Surrogate-model predictions

formula, symmetry, case, functional, result
Si, -, "Ga on interstitial sites with charge +3, diamond-cubic", estimated HSE06, rate-limiting migration barrier 1.05 eV
Al, Fm-3m, "Fe_Al with a neighbouring V_Al, fcc", ML-r2SCAN, migration barrier 1.07 eV
rhombohedral LiTaO3, -, Cu(i) in the 0 charge state, surrogate r2SCAN, hopping barrier for long-range diffusion 0.84 eV
germanium, -, 0 state of the Ru interstitial, ML-estimated HSE06, migration enthalpy 0.68 eV
GeO2, -, "diffusing Fe interstitials with charge +2, rutile", ML-HSE06, migration energy 0.77 eV
ZnS, F-43m, "Y migration by the interstitial mechanism, zinc-blende, charge +3", surrogate HSE06, rate-limiting migration barrier 1.44 eV
TaC, -, "F on interstitial sites, rock-salt", surrogate r2SCAN, migration barrier 2.82 eV
CaF2, Fm-3m, "Pd in interstitial configuration [0], fluorite-type", estimated r2SCAN, hopping barrier for long-range diffusion 1.06 eV
YOF, R-3m, "Si on interstitial sites in charge state 0, rhombohedral", ML-estimated HSE06, kinetic barrier to long-range diffusion 1.24 eV
α-quartz SiO2, -, Fe_int^0, surrogate HSE06, hopping barrier for long-range diffusion 0.34 eV
ZrO2, -, "+4 state of Sn in interstitial configuration, tetragonal", surrogate r2SCAN, diffusion barrier 2.58 eV
Y2O3, Ia-3, "interstitial Pd diffusion, bixbyite, charge +1", surrogate r2SCAN, migration barrier 0.91 eV
HfO2, P21/c, "Cd migration by the interstitial mechanism, monoclinic, charge +2", surrogate r2SCAN, activation energy for migration 2.56 eV
ZnTe, F-43m, "migration of interstitial Zr, zinc-blende, charge 0", surrogate HSE06, migration barrier 1.45 eV
ZnO, P63mc, "interstitial Pd atom [+3], wurtzite", surrogate HSE06, activation energy for migration 0.9 eV
HfZrO4, Pc, "Mn interstitial [+3], ordered ferroelectric", ML-HSE06, migration barrier 2.27 eV
CoSi2, Fm-3m, "Sb migration by the vacancy mechanism, fluorite-type, on Co's site, paired with a vacancy of Co", estimated r2SCAN, activation energy for migration 3 eV
La2O3, P-3m1, "Au migration by the interstitial mechanism, hexagonal, charge +3", ML-r2SCAN, migration barrier 1.42 eV
fcc Ag, -, Ag-site O with an adjacent Ag vacancy, surrogate r2SCAN, kinetic barrier to long-range diffusion 0.51 eV
zinc-blende AlAs, -, "Lu_Al with a neighbouring V_Al, q = -3", ML-predicted r2SCAN, migration barrier 2.14 eV
zinc-blende CdTe, -, Sn atom at an interstitial site in charge state +2, ML-predicted r2SCAN, migration energy 0.95 eV
Ga2O3, -, "P_i, q = -1, β-phase", ML-estimated r2SCAN, rate-limiting migration barrier 0.99 eV
SiC, -, "Cl_C bound to a nearest-neighbour C vacancy [+1], 3C", surrogate r2SCAN, migration barrier 4.36 eV
C, Fd-3m, "Cr migration by the interstitial mechanism, diamond-cubic, charge +2", surrogate r2SCAN, long-range migration barrier 2.35 eV
GaP, F-43m, "Mo_int carrying total charge 0, zinc-blende", surrogate r2SCAN, diffusion barrier 1.26 eV
Al2O3, -, "-3 state of Al-site Sb with an adjacent Al vacancy, corundum", ML-estimated r2SCAN, kinetic barrier to long-range diffusion 2.54 eV
TiO2, -, "interstitial Cr atom, q = +2, anatase", estimated r2SCAN, long-range migration barrier 0.96 eV
GaAs, -, "Cl substituting As and migrating via a As vacancy with charge -1, zinc-blende", ML-estimated r2SCAN, kinetic barrier to long-range diffusion 2.94 eV
WS2, P63/mmc, "diffusing Br interstitials with charge -1, bulk 2H", ML-r2SCAN, migration barrier 1.04 eV
NiSi2, Fm-3m, "vacancy-mediated Na diffusion, fluorite-type, on Ni's site, paired with a vacancy of Ni", ML-estimated r2SCAN, rate-limiting migration barrier 3.49 eV
Au, Fm-3m, "vanadium migration by the vacancy mechanism, fcc, on Au's site, paired with a vacancy of Au", surrogate DFT-r2SCAN, migration barrier 0.69 eV
Nb, Im-3m, "Pt_Nb–V_Nb complex, bcc", estimated r2SCAN, long-range migration barrier 1.38 eV